Machine-learning estimates, not calculations

low quartz (SiO2), boron–copper complex (B(Si)–Cu(i)) by ML-estimated hybrid DFT (HSE06) => binding energy E_b for neutral pair from neutral constituents (isolated defects minus complex) 6.24 eV